KO₆Rh₃ (P6₃/m)
functional: ML-r2SCAN
ωp: 1.18 eV

AlCo₃Ga₄Rh₅Zr₂ (I4mm)
functional: ML-r2SCAN
ωp: 2.86 eV